These calculated values have been blurred a little, so none is exact.

As for the complex formed by O on the As site and a missing As atom in B3 AlAs (remark: the host may rearrange around O_As–v_As(0); the host may rearrange around O_As–v_As(-1); O_As–v_As can rearrange into a lower defect), the transition level above valence band (0/-1) with approximate DFT-HSE06 comes out at about 1.2 eV.
Within the approximate DFT-HSE06 approximation, the transition level above valence band (+4/+3) for Cl on C's site next to P on Si's site in 4H-SiC (P63mc) (remark: Cl_C–P_Si(+4) may not be converged) takes the value 0.04 eV.
Approximate DFT-HSE06 puts the transition level above valence band (0/-2) for the complex formed by a H interstitial defect and a H interstitial defect in sapphire (Al2O3) at 6.89 eV.
The predicted transition level above valence band (+1/0) for the complex formed by Cl on the S site and O on the S site in tungstenite (WS2) (P6_3/mmc), using approximate DFT-r2SCAN, is 1.03 eV.
The transition level above valence band (+3/+2) for the complex formed by C on the Al site and C on the Al site in α-Al2O3, according to approximate PBE0, is about 0.61 eV.
The transition level above valence band (0/-1) for the complex formed by Ga on the Si site and Hf on the Si site in α-quartz SiO2 (remark: Ga_Si–Hf_Si(0) has rearranged away from the named sites; Ga_Si–Hf_Si(-1) is lower with its parts further apart), according to approximate DFT-r2SCAN, is 1.13 eV.
If approximate PBE0 is used for the complex formed by Ge on the La site and a missing La atom in hexagonal La2O3 (P-3m1) (remark: the host may rearrange around Ge_La–v_La(0); Ge_La–v_La can rearrange into a lower defect), the resulting transition level above valence band (0/-2) is about 2.01 eV.
If you need the transition level above valence band (+5/+2) for N on O's site next to interstitial H in rutile SnO2 (P42/mnm) (remark: N_O–H_i(+5) may not be converged; the host may rearrange around N_O–H_i(+5)), approximate PBE0 gives 0.82 eV.
Evaluating the transition level above valence band (-1/-2) for the complex formed by As on the Te site and As on the Te site in zincblende CdTe (F-43m) (remark: a lower state of As_Te–As_Te(-1) may be missing) with approximate DFT-r2SCAN gives 0.09 eV.
At the approximate DFT-r2SCAN level, the transition level above valence band (-1/-2) for the complex formed by As on the Si site and a missing Si atom in 4H-SiC (remark: As_Si–v_Si can rearrange into a lower defect) is 2.4 eV.
